# Learned estimates of DFT results for known or invented materials

According to ML-r²SCAN+rVV10, La₀.₄₉Zr₀.₃₆Hf₀.₁₅O₁.₇₅₅ glass (remark: a learned potential made the glass) has an E of 104 GPa.
According to ML-DFT-r2SCAN, Nb₁₂WSn₃ [Pmmm] has a compression modulus of 180 GPa.
At the ML-DFT-r2SCAN level, AlPb₂Ge₂TaO₁₂ [P1] shows a rigidity modulus of 86 GPa.
According to ML-DFT-r2SCAN, La₃Ni₇Ga₄ [C2/m] has a compression modulus of 102 GPa.
According to ML-r²SCAN+rVV10, Tm3Zr2Pd10Rh15 [P63/mmc] has a rigidity modulus of 82 GPa.
According to ML-DFT-r2SCAN, Ca₂Pr₃₆TlNi₁₈ [P1̄] has a bare plasma frequency ωpl of 1.42 eV.
At the ML-DFT-HSE06 level, CsCuMoTe₄ [I4̄] shows an electronic contribution to the dielectric constant of 8.9.
According to an ML model of a learned potential, As₂₁Ge₁₁S₄₉Sb₁₉ glass has a density of 3.70 g/cc.